- Na2MoAt6 (C2/m): ML-r2SCAN+U+rVV10 distance to the next conduction band of its spin 1.02 eV